Machine-learning estimates for known or invented materials (not simulated directly)

ML-r2SCAN+rVV10 run on Bi2 Zn1 Zr1 (I4/mcm, #140) finished: bulk modulus B0 = 76 GPa
ML-r2SCAN+rVV10 run on Mg2Zn2Cd4SiTe10 (Cc) finished: average lattice thermal conductivity κL at 300 K without isotope scattering (Boltzmann transport equation, r2SCAN) = 2.3 W/m·K
ML-r2SCAN+rVV10 run on Ti6Ag (Pmmm) finished: predicted E_gap = 0.0 eV
ML-r2SCAN run on Al1 Ir2 Y1 (P4/mmm, #123), (110) slab finished: E_surf = 1.6 J m⁻²
ML-r2SCAN run on Ba3 La2 Zn4 (P2_1/c, #14) finished: enthalpy of formation = -0.2 eV/atom
ML-r2SCAN+U+rVV10 run on Cu1 Na1 O2 (Pm, #6), (20-1) slab finished: ionization potential (IP) = 5.2 eV
ML-r2SCAN run on ordered Ta0.4375Nb0.5625 (Pm-3m, #221), (100) slab finished: work function Φ = 3.7 eV
ML-r2SCAN+D4 run on Fe2Ni3Pt9C12 (R-3m) finished: enthalpy of formation = 0.2 eV/atom
ML-r2SCAN+rVV10 run on CdF2 (111)/Th2N2Te (101) interface, fit 2 (remark: this method failed a lab check) finished: interface separation energy = 1.0 J m⁻²
ML-r2SCAN+rVV10 with HSE06 band edges run on V (110) bonded to CeO2 (110) finished: Schottky barrier Φn = 0.5 eV
ML-HSE06 run on Bi1 S3 Sn1 (P1, #1), (1-21) slab, from the bulk band edges finished: ionization potential (IP) = 5.5 eV
ML-r2SCAN run on Cl8 Cu2 Zr1 (I222, #23), (013) slab, from the bulk band edges finished: ionization potential (IP) = 7.6 eV